Estimates, from a fitted model

ML-estimated a-axis length [Å]:
Mg$_{1.84}$Zn$_{0.16}$Ga$_2$S$_2$Se$_3$ (#164): 3.80
LuO2 (Fd-3m): 6.6
Ti$_{0.96}$Zr$_{0.04}$NiSn (#216): 6.00
LuNb$_6$Se$_8$ (#148): 8.9
SrCaAsF (P4/nmm): 4.39
GaInNb$_2$ (#225): 7.3
CaC2S2(OCl)6 (R-3): 8.1
Cu$_{8.6362}$Mn$_{0.3598}$Pd$_{1.04}$Sn$_{2.964}$ (#176): 7.5